These calculated values have been blurred a little, so none is exact

m-HfO₂, F_O–Hᵢ center / approximate HSE06 / pair binding energy (energy cost of separating the pair) for F_O⁻ + Hᵢ⁻ -> (F_O–Hᵢ)²⁻: 0.34 eV